Q: What does ML-HSE give for rhombohedral BiNd$_3$O$_6$ (21$\bar{3}$4) in R$\bar{3}$ (from the bulk band edges) (remark: 4f levels left out)?
A: The electron affinity is 0.7 eV.

Q: What does ML-HSE give for tetragonal Ti$_2$Sr$_2$BaO$_7$ (110) in I4/mmm (from the bulk band edges)?
A: The electron affinity is 3.2 eV.

Task: estimate the ML-r²SCAN result for tetragonal PrInCu$_2$Se$_4$ (001) in I$\bar{4}$2m (from the bulk band edges) (remark: 4f levels left out).
Answer: electron affinity 4.5 eV

Task: estimate the ML-r²SCAN result for rhombohedral LuRbSe$_2$ (10$\bar{1}$4) in R$\bar{3}$m (from the bulk band edges).
Answer: electron affinity 2.3 eV

Task: estimate the ML-r²SCAN result for tetragonal UAl$_2$O$_6$ (001) in P4$_2$/mnm (from the bulk band edges).
Answer: electron affinity 4.2 eV

Q: What does ML-HSE give for monoclinic Bi$_3$AsO$_3$ (101) in P2$_1$/m (from the bulk band edges)?
A: The electron affinity is 3.4 eV.

Task: estimate the ML-HSE result for monoclinic InCdGeSb$_3$ (100) in P2$_1$ (from the bulk band edges).
Answer: electron affinity 4.3 eV

Q: What does ML-HSE give for monoclinic PtOF$_2$ (11$\bar{1}$) in P2$_1$/c (from the bulk band edges)?
A: The electron affinity is 6.7 eV.

Q: What does ML-HSE give for monoclinic SGe$_2$O$_6$ (110) in C2/c (from the bulk band edges)?
A: The electron affinity is 3.2 eV.

Q: What does ML-r²SCAN give for orthorhombic CaCu$_3$O$_4$ (201) in Cmmm (from the bulk band edges)?
A: The electron affinity is 3.9 eV.

Q: What does ML-r2SCAN+rVV10 give for the (10-11) surface of BaCaNa2P2 in P-3m1 (from the bulk band edges)?
A: The electron affinity is 1.4 eV.

Q: What does ML-HSE give for the (201) surface of P2Se2S in C2/m (from the bulk band edges)?
A: The electron affinity is 4.5 eV.

Task: estimate the ML-HSE result for the (010) surface of MgGa2C2 in Cmce (from the bulk band edges).
Answer: electron affinity 2.5 eV

Task: estimate the ML-r²SCAN result for the (130) surface of YAl4N5 in Cmmm (from the bulk band edges).
Answer: electron affinity 1.5 eV

Q: What does ML-r2SCAN+U give for orthorhombic WCrGaO$_6$ (001) in Pna2$_1$ (from the bulk band edges)?
A: The electron affinity is 4.3 eV.

Task: estimate the ML-HSE result for orthorhombic SnZr$_2$MgGeSe$_9$S (301) in C222$_1$ (from the bulk band edges).
Answer: electron affinity 4.7 eV

Task: estimate the ML-r2SCAN+rVV10 result for monoclinic ScLiBr$_4$ (100) in P2/c (from the bulk band edges).
Answer: electron affinity 4.1 eV

Task: estimate the ML-r2SCAN+rVV10 result for orthorhombic ZnCaSrSbAs (100) in Cmc2$_1$ (from the bulk band edges).
Answer: electron affinity 2.9 eV

Q: What does ML-r²SCAN give for the (116) surface of La2Se3 in I-4m2 (from the bulk band edges)?
A: The electron affinity is 3.5 eV.

Q: What does ML-r²SCAN give for rhombohedral AlNaO$_2$ (01$\bar{1}$2) in R$\bar{3}$m (from the bulk band edges)?
A: The electron affinity is -0.6 eV.

Q: What does ML-r2SCAN+U give for monoclinic CoBiSe$_4$ (001) in P2$_1$/c (from the bulk band edges)?
A: The electron affinity is 4.4 eV.

Task: estimate the ML-r²SCAN result for rhombohedral AgTi$_2$As$_3$O$_{12}$ (10$\bar{1}$7) in R$\bar{3}$c (from the bulk band edges).
Answer: electron affinity 5.3 eV

Task: estimate the ML-r2SCAN+rVV10 result for tetragonal CdRb$_2$O$_2$ (101) in I4/mmm (from the bulk band edges).
Answer: electron affinity 0.8 eV

Q: What does ML-HSE give for the (10-11) surface of Bi3YO6 in R-3 (from the bulk band edges)?
A: The electron affinity is 1.9 eV.